cubic ScTe (#225) | ML-DFT-PBEsol | bulk resistivity at room temperature: 52 μΩ-cm
In6Zn7 (Immm) | ML-DFT-PBEsol | bulk resistivity at room temperature: 15.2 μΩ-cm
trigonal Hf2B (#164) | ML-PBEsol + spin-orbit coupling | bulk resistivity at room temperature: 45.3 μΩ-cm
rhombohedral YRh3 (#166) | ML-DFT-r2SCAN | bulk resistivity at room temperature: 75 μΩ-cm
GaCuPt (P6/mmm) | ML-DFT-r2SCAN | bulk resistivity at room temperature: 8.8 μΩ-cm
triclinic Ce6Ni3As4Ir2 (#2) | ML-DFT-r2SCAN | bulk resistivity at room temperature: 176 μΩ-cm
tetragonal Sc3MgAl2 (#123) | ML-DFT-r2SCAN | bulk resistivity at room temperature: 28.2 μΩ-cm
orthorhombic V9Mo (#65) | ML-DFT-r2SCAN | bulk resistivity at room temperature: 39.7 μΩ-cm
cubic ScNbRh6 (#225) | ML-DFT-r2SCAN | bulk resistivity at room temperature: 10.2 μΩ-cm
cubic NPd2As (#225) | ML-DFT-r2SCAN | bulk resistivity at room temperature: 50 μΩ-cm
hexagonal HfVB4 (#191) | ML-DFT-r2SCAN | bulk resistivity at room temperature: 9.1 μΩ-cm
monoclinic Pd2IrTe6 (#12) | ML-DFT-PBEsol | bulk resistivity at room temperature: 37.9 μΩ-cm
triclinic SrPt2O4 (#2) | ML-DFT-r2SCAN | bulk resistivity at room temperature: 30.2 μΩ-cm
cubic NdNi4In (#216) | ML-DFT-PBEsol | bulk resistivity at room temperature: 35.1 μΩ-cm
WMn (Cmmm) | ML-DFT-r2SCAN | bulk resistivity at room temperature: 23.8 μΩ-cm
Li4B3C5 (P63/mmc) | ML-DFT-r2SCAN | bulk resistivity at room temperature: 9.5 μΩ-cm
orthorhombic CoFe5N6 (#71) | ML-DFT-PBEsol | bulk resistivity at room temperature: 51 μΩ-cm
orthorhombic Ti4ReN2 (#63) | ML-DFT-r2SCAN | bulk resistivity at room temperature: 37.8 μΩ-cm
orthorhombic LaNiP2 (#62) | ML-PBEsol + spin-orbit coupling | bulk resistivity at room temperature: 78 μΩ-cm
Hf4GaNiGe3 (C2/m) | ML-DFT-r2SCAN | bulk resistivity at room temperature: 60 μΩ-cm
tetragonal Cr2Si (#140) | ML-DFT-r2SCAN | bulk resistivity at room temperature: 65 μΩ-cm
tetragonal Ta3Co2Au3 (#123) | ML-PBEsol + spin-orbit coupling | bulk resistivity at room temperature: 42.1 μΩ-cm
tetragonal ScTi4C5 (#139) | ML-PBEsol + spin-orbit coupling | bulk resistivity at room temperature: 12.4 μΩ-cm
RuIrSn8 (P3m1) | ML-DFT-PBEsol | bulk resistivity at room temperature: 47 μΩ-cm
rhombohedral Ti5CO4 (#166) | ML-DFT-PBEsol | bulk resistivity at room temperature: 51 μΩ-cm
tetragonal Zr5Sb3 (#123) | ML-DFT-r2SCAN | bulk resistivity at room temperature: 54 μΩ-cm
orthorhombic TeIn2SbAs (#59) | ML-DFT-PBEsol | bulk resistivity at room temperature: 44.0 μΩ-cm
tetragonal Ga5ZnSe (#123) | ML-DFT-r2SCAN | bulk resistivity at room temperature: 23.3 μΩ-cm
orthorhombic YHf2ZnCu13Sn (#65) | ML-DFT-r2SCAN | bulk resistivity at room temperature: 26.9 μΩ-cm
monoclinic HoLu2V12ZnGa13 (#12) | ML-PBEsol + spin-orbit coupling | bulk resistivity at room temperature: 100 μΩ-cm
cubic Zr8ZnIn2N5 (#216) | ML-PBEsol + spin-orbit coupling | bulk resistivity at room temperature: 76 μΩ-cm
Ti6Fe5C2N (P2/m) | ML-DFT-PBEsol | bulk resistivity at room temperature: 64 μΩ-cm